Estimated by a model fitted to DFT

o-hafnium(IV) oxide (Pca2₁, no. 29), As-H pair (As_O–Hᵢ)
functional: ML-estimated HSE06
remark: shallow levels aren't counted
transition level ε(+6/+4) measured down from the CBM: 4.58 eV

4H-carborundum (P6₃mc, no. 186), Mg-Sc pair (Mg_Si–Sc_C)
functional: ML-predicted HSE06
remark: shallow levels aren't counted
transition level ε(+3/+2) measured from the VBM: 0.04 eV

α-aluminum(III) oxide (R-3c, no. 167), Cl-Se pair (Cl_O–Se_O)
functional: surrogate HSE06
remark: shallow levels aren't counted
transition level ε(+3/+2) measured down from the CBM: 7.03 eV

wurtzite gallium mononitride, Hf-vacancy pair (Hf_Ga–V_N)
functional: ML-estimated HSE06
binding energy Eb for EF at the VBM (energy cost of separating the pair): -1.43 eV